Machine-learning estimates, not calculations

tetragonal BaTiO3 (100) deposited on cubic KCl (100) by ML-estimated r²SCAN+rVV10 → work of separation 0.4 J/m²
Cmcm ZrSi2(010) on Pm-3m LaZn(110) by ML-estimated r²SCAN+rVV10 → work of separation 2.7 J/m²
L12 TmIn3 (110) deposited on orthorhombic PtO2 (110) by ML-estimated r²SCAN+rVV10 (remark: this method failed a lab check: work of separation) → work of separation 3.9 J/m²
tetragonal Nb3B2 (100) deposited on rhombohedral KLaTe2 (01-12) by ML-estimated r²SCAN+rVV10 (remark: this method failed a lab check: work of separation) → work of separation 1.2 J/m²
tetragonal BaZrN2 (001) deposited on monoclinic Ag2SiS3 (001) by ML-estimated r²SCAN+rVV10 → work of separation 0.7 J/m²
HfO2 (011) (Pbca) deposited on cubic BeSe (110) by ML-estimated r²SCAN+rVV10 → work of separation 1.7 J/m²
rhombohedral PdCoO2 (01-12) deposited on hexagonal CdS (10-10) by ML-estimated r²SCAN+rVV10 (remark: this method failed a lab check: work of separation) → work of separation 0.8 J/m²
cubic ZnSe (111)B deposited on hexagonal CaIn2P2 (0001) by ML-estimated r²SCAN+rVV10 → work of separation 1.1 J/m²
Li(110) on PbWO4(001) (scheelite structure) by ML-estimated r²SCAN+rVV10 (remark: this method failed a lab check: a work of adhesion's change between two substrates) → work of separation 1.5 J/m²
Pm-3m Ni3Si(111) on Pm-3m TiRu(111) by ML-estimated r²SCAN+rVV10 → work of separation 4.3 J/m²
wurtzite-derived Mg2PN3 (100) deposited on trigonal BaSb2O6 (11-20) by ML-estimated r²SCAN+rVV10 → work of separation 1.5 J/m²
P21/m Pt6Si5(001) on P21/c Co2Al9(101) by ML-estimated r²SCAN+rVV10 → work of separation 3.4 J/m²
Hf (0001)/HfGeO4 (112) interface by ML-estimated r²SCAN+rVV10 (remark: this method failed a lab check: a work of adhesion's change between two substrates) → work of separation 3.4 J/m²
CsCl-type HoMg (110) deposited on α-W (100) by ML-estimated r²SCAN+rVV10 → work of separation 3.7 J/m²
hexagonal HfB2 (10-11) deposited on CsCl-type TbMg (111) by ML-estimated r²SCAN+rVV10 → work of separation 2.7 J/m²
Pm-3m Sr3SnO(100) on P21212 Pd7Se4(100) by ML-estimated r²SCAN+rVV10 → work of separation 2.2 J/m²
orthorhombic ScGe2 (001) deposited on cubic TaN (100) by ML-estimated r²SCAN+rVV10 → work of separation 2.1 J/m²
tetragonal SnO2 (100) deposited on rhombohedral CdCN2 (11-20) by ML-estimated r²SCAN+rVV10 → work of separation 0.6 J/m²
cubic ScAl3 (100) deposited on hexagonal AgCoO2 (0001) by ML-estimated r²SCAN+rVV10 (remark: this method failed a lab check: work of separation) → work of separation 2.6 J/m²
trigonal Ti2O (01-11) deposited on monoclinic Nb2Se (001) by ML-estimated r²SCAN+rVV10 → work of separation 2 J/m²
H-phase Ti2AlN (0001) deposited on hexagonal Nb3Te4 (10-10) by ML-estimated r²SCAN+rVV10 → work of separation 2.3 J/m²
Fm-3m Ca(100) on Fm-3m SrS(100) by ML-estimated r²SCAN+rVV10 (remark: this method failed a lab check: work of separation) → work of separation 0.5 J/m²
cubic ScAl3 (111) deposited on cubic GaAs (110) by ML-estimated r²SCAN+rVV10 (remark: this method failed a lab check: work of separation) → work of separation 1.4 J/m²
loellingite FeAs2 (101) deposited on cubic SnF3 (100) by ML-estimated r²SCAN+rVV10 → work of separation 0.6 J/m²
ζ-Fe2N-type W2C (010) deposited on Chevrel-phase Mo3Te4 (10-11) by ML-estimated r²SCAN+rVV10 → work of separation 2.4 J/m²
face-centered cubic Pb (111) deposited on hexagonal Nb2AlC (10-10) by ML-estimated r²SCAN+rVV10 → work of separation 1.7 J/m²
rhombohedral Ba2NF (10-14) deposited on cubic NaCl (110) by ML-estimated r²SCAN+rVV10 → work of separation 0.5 J/m²
β-Co (100) deposited on trigonal Co2AlSi2 (01-11) by ML-estimated r²SCAN+rVV10 → work of separation 3.6 J/m²
B35 CoSn (0001) deposited on rhombohedral Bi3Se4 (0001) by ML-estimated r²SCAN+rVV10 → work of separation 1.6 J/m²
Cd (0001)/BaWO4 (101) interface by ML-estimated r²SCAN+rVV10 (remark: this method failed a lab check: a work of adhesion's change between two substrates) → work of separation 0.4 J/m²
monoclinic CoGe (100) deposited on cubic LaPd3 (100) by ML-estimated r²SCAN+rVV10 → work of separation 3.3 J/m²
trigonal Sb2Te (0001) deposited on orthorhombic Y3TaO7 (110) by ML-estimated r²SCAN+rVV10 (remark: this method failed a lab check: work of separation) → work of separation 0.4 J/m²